Estimates, from a fitted model

Key facts about Ba2Br5Rb (space group I4/mcm)
• ML-estimated maximum zone-centre phonon frequency: 139 cm⁻¹